Machine-learning estimates, not calculations

Q: What does ML-predicted r2SCAN give for Ni on Si moving with a neighbouring V_Si in the +1 charge state in SiC (3C)?
A: The migration barrier is 4.21 eV.

Task: estimate the surrogate HSE06 result for the Se_O substitutional defect and Mg occupying one Hf site side by side in baddeleyite-type HfO2.
Answer: pair binding energy for a Fermi level at mid-gap 0.82 eV

Task: estimate the ML-estimated HSE06 result for the complex formed by substitutional antimony and substitutional vanadium in diamond cubic elemental silicon (remark: shallow levels aren't counted).
Answer: transition level above valence band (+2/+1) 0.12 eV

Q: What does estimated HSE06 give for an extra, interstitial Co atom beside S replacing a N atom in wurtzite AlN?
A: The reaction energy gain for S_N(+1) + Co_i(0) → S_N–Co_i(+1) is 0.19 eV.